Learned estimates of DFT results for materials that may not exist.

crystal  functional  remark  result
As$_{41}$Ge$_{7}$Se$_{52}$ glass  ML-r2SCAN+D3  a learned potential made the glass  predicted energy gap excluding band tails 1.67 eV
Ta$_{0.55}$Si$_{0.36}$La$_{0.09}$O$_{2.23}$ glass  ML-HSE06 hybrid DFT  a learned potential made the glass  predicted band gap E$_{g}$ including band-tail states 4.97 eV